Estimates, from a fitted model

For each compound: ML-estimated mean atomic volume [Å³]; ML-estimated shear modulus G [GPa]; ML-estimated T_m [K]; ML-estimated formation enthalpy [eV/at.]; ML-estimated Debye temperature [K]
Zr₂Ni₃Ge₆ 15.46 70 1414 -0.58 373
YbMn₂Ga₃Pt₃ 16.22 45.7 1427 -0.70 242
ErRhGa 18.47 33.3 1576 -0.88 229
Pr₂Fe₂S₂O₃ 15.86 48.7 1846 -2.34 331
CsIO₂ 25.2 9.1 756 -1.10 146
K₂LiNdB₂O₆ 13.31 29.5 1432 -2.80 399
Rb₃AsSe₄ 34.8 5.9 844 -0.96 136
C7H5NO5Ba 10.83 9.6 627 -0.72 278
Li₂BeF₅ 10.56 18.3 660 -3.09 435
Cs₂Al₂P₂O₇ 17.40 23.3 1355 -2.84 329
Ba₁₀H₃ICl₂N₂F₂ (#1) 28.8 14.5 1122 -1.60 168
NiW₂ 14.09 128 2296 -0.01 376
Sr₃RbPt₂O₉ 15.00 34.2 1625 -1.80 295
YTl₉Te₆ 32.3 14.6 961 -0.47 122
CaHfCl₆ 28.8 9.1 956 -2.37 183
K₂CeAg₃S₄ (#62) 24.2 17.5 1245 -1.15 215
Yb₂Ba₂Al₄O₁₁ 12.55 72 2159 -3.53 465
KInF4 15.87 18.6 1186 -2.90 288
LiReSO₃ 15.68 18.0 948 -1.60 259
ErBrO 20.0 27.4 1697 -3.28 230
Sr3Li4Ge4 (Immm) 22.7 30.8 1265 -0.53 306
Li₃SeF 12.79 38.5 1209 -2.11 486
ordered K₀.₅Na₀.₅NO₃ (#14) 14.13 10.5 596 -1.01 292
KPt2Se3 25.1 12.4 1086 -0.63 150